Surrogate-model predictions

α-quartz SiO2, Ga_O-Nb_Si pair by ML-estimated HSE06 (remark: shallow levels aren't counted) => transition level above valence band (-1/-2) 7.15 eV
monoclinic ZrO2 in P21/c, 1NN complex of Se on the O sublattice with one In atom in place of a host Zr atom by ML-predicted HSE06 (remark: shallow levels aren't counted) => ε(+5/+3) referenced to the valence band edge 0.46 eV
θ-Al2O3 in C2/m, Br substituting for O paired with a vacancy on the O sublattice at nearest-neighbour distance by ML-HSE06 => binding energy when E_F lies at the conduction band's bottom 1.18 eV
m-HfO2, As on the Hf sublattice and Cr at an interstitial site side by side by ML-estimated HSE06 (remark: shallow levels aren't counted) => ε(+4/+3) − E_V 1.76 eV
SiC, interstitial Ba atom in charge state +2, 3C by ML-predicted r2SCAN => long-range migration barrier 2.25 eV
β-Ga2O3, first-neighbour pair formed by Hf occupying one Ga site and the Nb_Ga substitutional defect by ML-estimated HSE06 => complex binding energy with E_F at mid-gap -0.61 eV
Ge-I, N substituting for Ge in the first coordination shell of interstitial Be by ML-HSE06 => binding energy (positive if they attract) (N_Ge(-1) + Be_i(0) → N_Ge–Be_i(-1)) 1.87 eV
silicon, Co interstitial next to interstitial N by ML-predicted HSE06 => binding energy (positive if they attract) (Fermi level at mid-gap) 1.27 eV
WSe2 in P63/mmc, migration of interstitial Sb, bulk 2H, charge +3 by ML-r2SCAN => migration energy 1.59 eV
c-BN, complex of substitutional germanium on the boron sublattice and a F_i interstitial by estimated HSE06 => energy released by the reaction Ge_B(+1) + F_i(-1) → Ge_B–F_i(0) 1.27 eV
bixbyite In2O3, Li atom at an interstitial site beside C replacing an O atom by ML-predicted HSE06 => neutral-state association energy 0.14 eV
BeO, Lu_Be–V_Be pair in charge state -1, wurtzite by ML-HSE06 => rate-limiting migration barrier 2.46 eV
HfZrO4 in Pc, first-neighbour pair formed by a single Ge atom replacing Hf and one Ba atom in place of a host Hf atom, an ordered alloy by ML-HSE06 => binding energy (positive if they attract) (Ba_Hf(0) + Ge_Hf(0) → Ba_Hf–Ge_Hf(0)) 1.28 eV
zinc-blende InP, As_In-Se_P pair by ML-HSE06 => binding energy with the Fermi level at the valence band's top -0.93 eV
cuprite Cu2O, substitutional As on the O site paired with the N-on-O substitution at nearest-neighbour distance by ML-predicted HSE06 => binding energy (positive if they attract) (As_O(-1) + N_O(-1) → As_O–N_O(-2)) -0.34 eV
BAs, Ge on B moving with a neighbouring V_B [-1], zinc-blende by estimated HSE06 => energy barrier for diffusion (excluding formation) 3.73 eV
ZrN in Fm-3m, vacancy-mediated silicon diffusion, rock-salt, on N's site, paired with a vacancy of N by surrogate r2SCAN => long-range migration barrier 4.11 eV
hexagonal La2O3, single C interstitial adjacent to S occupying one O site by estimated HSE06 (remark: shallow levels aren't counted) => depth of the +8/+6 level below the CBM 4.52 eV
wurtzite ZnO in P63mc, nearest-neighbor pair of phosphorus in place of one oxygen atom and beryllium in place of one zinc atom by ML-estimated HSE06 => binding energy (positive if they attract) (Fermi level at the valence band's top) 1.7 eV
rhombohedral LaAlO3, single P atom replacing La next to the O vacancy by ML-HSE06 (remark: shallow levels aren't counted) => transition level above valence band (+1/0) 3.72 eV
zinc-blende GaAs, As_Ga-P_Ga complex by ML-predicted HSE06 (remark: shallow levels aren't counted) => energy of the +3/+2 transition above the valence band top 0.02 eV
zinc-blende ZnSe, Ge on Zn moving with a neighbouring V_Zn carrying total charge 0 by estimated r2SCAN => migration barrier 1.74 eV
wurtzite GaN in P63mc, nearest-neighbor pair of a gallium interstitial and selenium replacing a nitrogen atom by ML-estimated HSE06 (remark: shallow levels aren't counted) => thermodynamic charge transition level (+1/0) from the valence band 3.16 eV
GeO2, In_Ge–V_Ge complex, q = -5, rutile by ML-estimated r2SCAN => diffusion barrier 2.53 eV